## Hg in the Ru matrix (T = 850 K)
ML-r²SCAN results
intergranular segregation free energy: -0.9 eV

## O in Ni at 850 K
ML-r²SCAN results
intergranular segregation free energy: -1.3 eV

## Ti in the Cu matrix (T = 800 K)
ML-r²SCAN results
intergranular segregation free energy: -0.4 eV

## Si in Ni at 600 K
ML-r²SCAN results
intergranular segregation free energy: -0.4 eV

## Sn in the Cu matrix (T = 400 K)
ML-r²SCAN results
intergranular segregation free energy: -0.6 eV

## iodine in hexagonal close-packed cobalt at 600 K
ML-r²SCAN results
intergranular segregation free energy: -1.2 eV

## P in the Ti matrix (T = 450 K)
ML-r²SCAN results
intergranular segregation free energy: -0.7 eV

## I in Rh at 800 K
ML-r²SCAN results
intergranular segregation free energy: -1.3 eV

## N in the Cu matrix (T = 850 K)
ML-r²SCAN results
intergranular segregation free energy: -0.6 eV

## As in the Pt matrix (T = 400 K)
ML-r²SCAN results
intergranular segregation free energy: -0.8 eV

## K in Ag at 850 K
ML-r²SCAN results
intergranular segregation free energy: -0.8 eV

## Hf in the Cu matrix (T = 800 K)
ML-r²SCAN results
intergranular segregation free energy: -0.8 eV

## S in Al at 550 K
ML-r²SCAN results
intergranular segregation free energy: -1.1 eV

## Mg in the Cu matrix (T = 900 K)
ML-r²SCAN results
intergranular segregation free energy: -0.4 eV

## Tc in the Ag matrix (T = 800 K)
ML-r²SCAN results
intergranular segregation free energy: 0.0 eV

## Ru in the Al matrix (T = 400 K)
ML-r²SCAN results
intergranular segregation free energy: -0.5 eV